Approximate values from a learned model for materials that may not exist (not first-principles results):

With ML-r2SCAN+rVV10, we obtain for Rb2BaSrNb2Se8 (space group P3) (300 K) a κ_lat without phonon-isotope scattering of 0.35 W/mK.
With ML-r²SCAN, we obtain for CsPd2O3 (space group R-3m) (300 K) a κ_lat without phonon-isotope scattering of 6.5 W/mK.
With ML-r²SCAN, we obtain for TlCu7In8S16 (space group I-4) (300 K) a κ_lat without phonon-isotope scattering of 2.62 W/mK.
With ML-r²SCAN, we obtain for Rb3MgHg2F9 (space group P-3m1) (300 K) a κ_lat without phonon-isotope scattering of 1.03 W/mK.
With ML-r²SCAN, we obtain for CaSn(SO4)3 (space group R3c) a r2SCAN-BTE orientationally averaged lattice thermal conductivity at 300 K in the isotopically pure limit of 0.91 W/mK.
With ML-r²SCAN, we obtain for LiScMo2O8 (space group P-3m1) a r2SCAN-BTE orientationally averaged lattice thermal conductivity at 300 K in the isotopically pure limit of 1.73 W/mK.
Calculations on Sc2AlIn2CoO9 (space group I-4) (temperature: 300) with ML-r²SCAN yield a r2SCAN-BTE orientationally averaged lattice thermal conductivity at 300 K in the isotopically pure limit of 4.3 W/mK.
Calculations on Li2Au2TiTe4 (space group C222) with ML-r2SCAN+rVV10 yield a r2SCAN-BTE orientationally averaged lattice thermal conductivity at 300 K in the isotopically pure limit of 0.90 W/mK.
Calculations on MgVO3F (space group P2_1/m) (300 K) with ML-r²SCAN yield a κ_lat without phonon-isotope scattering of 5.4 W/mK.
With ML-r2SCAN+rVV10, we obtain for SrBeSe2 (space group I-42d) a r2SCAN-BTE orientationally averaged lattice thermal conductivity at 300 K in the isotopically pure limit of 1.87 W/mK.
With ML-r²SCAN, we obtain for RbPd2Te3 (space group R-3m) a r2SCAN-BTE orientationally averaged lattice thermal conductivity at 300 K in the isotopically pure limit of 1.07 W/mK.
Calculations on Ag2MnSiS4 (space group Pmn2_1) (300 K) with ML-r2SCAN+rVV10 yield a κ_lat without phonon-isotope scattering of 0.81 W/mK.
With ML-r²SCAN, we obtain for Ca2Zn(CO3)3 (space group Cc) (temperature: 300) a r2SCAN-BTE orientationally averaged lattice thermal conductivity at 300 K in the isotopically pure limit of 1.25 W/mK.
Calculations on InBiAt2 (space group Pna21) with ML-r²SCAN yield a r2SCAN-BTE orientationally averaged lattice thermal conductivity at 300 K in the isotopically pure limit of 0.307 W/mK.
Calculations on Sr3CaO4 (space group Cmmm) (300 K) with ML-r²SCAN yield a κ_lat without phonon-isotope scattering of 6.8 W/mK.
With ML-r2SCAN+U, we obtain for CuMg2(PO4)2 (space group P2_1/c) (300 K) a κ_lat without phonon-isotope scattering of 9.5 W/mK.